# ML estimates for possibly hypothetical materials

When a film of La(111) on LaScO3(010) (orthorhombic perovskite type) is calculated with ML-r2SCAN+rVV10 (remark: this method failed a lab check), the interfacial work of separation is 2.2 J/m^2.

When a film of CoAl(110) on MgWO4(010) (wolframite type) is calculated with ML-r2SCAN+rVV10 (remark: this method failed a lab check), the interfacial work of separation is 0.7 J/m^2.

We ran ML-r2SCAN+rVV10 on a film of Sn(100) on HfN(110) (rock salt type) (remark: this method failed a lab check) and found that its interfacial work of separation is 2.2 J/m^2.

When a film of CuZn(110) on Bi2O3(−101) (bismite type) is calculated with ML-r2SCAN+rVV10 (remark: this method failed a lab check), the interfacial work of separation is 0.7 J/m^2.